Rough figures, taken from calculations and perturbed at random

Task: estimate the approximate HSE06 result for Si(Zr)–Ga(Zr) in m-zirconium(IV) oxide (remark: the host may rearrange around Ga_Zr–Si_Zr(+1); the host may rearrange around Ga_Zr–Si_Zr(+2)).
Answer: double donor level (+2/+1) above Ev 0.16 eV

Task: estimate the approximate HSE06 result for Nᵢ–F(O) in monoclinic hafnium(IV) oxide [P2₁/c] (remark: F_O–N_i can rearrange into a lower defect).
Answer: triple donor level (+3/+2) above Ev 2.19 eV